Learned estimates of DFT results (not simulated directly).

With ML-r2SCAN meta-GGA, we obtain for a-Sr0.46B0.44Ge0.1Ox (remark: a learned potential made the glass) a static relative permittivity εr of 9.2.

With ML-r²SCAN and HSE06, we obtain for Eu2Pb2O7 [Fd-3m] an optical dielectric constant of 4.80.

Calculations on Ba3 Li8 N12 Si4 Sr3 [#3] with ML-r2SCAN meta-GGA yield a static εr of 17.5.

With ML-r²SCAN+rVV10, we obtain for amorphous In43Ti24Mg21Ge12 oxide (remark: a learned potential made the glass) an energy of formation of -2.40 eV per atom.

Calculations on a-Si0.57Al0.43Ox with ML-r²SCAN+rVV10 (remark: a learned potential made the glass) yield a mass density of 2.49 g/cm3.

With ML-r²SCAN+rVV10 with HSE06 band edges, we obtain for the Y3TaO7(100) (C222_1)/rubidium hexachlorotellurate (100) (Fm-3m) heterojunction a valence band discontinuity ΔEv (positive if higher in the film) of 0.00 eV.

Calculations on the (001) B1 La1 Rh2 Ru1 surface [#123] with ML-r2SCAN meta-GGA yield a γ_surf of 2.00 J/m².

With ML-r²SCAN with HSE06 band edges, we obtain for VZn3 on diamond(110) (remark: this method failed a lab check) a φBn of 4.25 eV.

Calculations on Pm-3m CoAl(110) on Pm-3m BaZrO3(100) with ML-r²SCAN+rVV10 (remark: this method failed a lab check) yield an ideal work of separation (W_sep) of 1.35 J/m².

Calculations on tungsten diselenide (0001) (P6_3/mmc) on top of silver bromide (111) (Fm-3m) with ML-r²SCAN+rVV10 (remark: this method failed a lab check) yield an ideal work of separation (W_sep) of 0.39 J/m².

Calculations on Mg4 Te5 Zn1 [#186] with ML-r2SCAN meta-GGA yield a predicted energy gap of 2.53 eV.

With ML-r2SCAN meta-GGA, we obtain for Ni1 Pt1 Si1 Zn3 [#216] a Drude plasma energy ħΩ_p of 5.58 eV.